Estimates for ideal, clean interfaces

estimated r2SCAN+rVV10 gives cubic K(100) grown on cubic YMg(100) a work of separation of 0.57 J/m².
estimated r2SCAN+rVV10 gives Al(111)/Ni2Si(101) (Co2Si structure) (remark: this method has passed no lab check, and failed one on pairs that react) a work of separation of 3.13 J/m².
estimated r2SCAN+rVV10 gives hexagonal Ru2B3(10-10) grown on hexagonal LaGa2(10-11) a work of separation of 3 J/m².
estimated r2SCAN+rVV10 gives tetragonal WB(001) grown on tetragonal BaHI(001) (remark: this method failed a lab check: work of separation) a work of separation of 0.33 J/m².
estimated r2SCAN+rVV10 gives Fm-3m SrS(100) on I-42m Cu2HgSiTe4(001) a work of separation of 0.64 J/m².
estimated r2SCAN+rVV10 gives cubic InAs(100) grown on tetragonal CdGeAs2(101) a work of separation of 1.16 J/m².
estimated r2SCAN+rVV10 predicts that CoAl(110)/TeO2(101) (paratellurite structure) (remark: this method failed a lab check: a work of adhesion's change between two substrates) has a work of separation of 1.75 J/m².
estimated r2SCAN+rVV10 predicts that cubic NbFeSb(110) grown on cubic CsBr(110) has a work of separation of 0.79 J/m².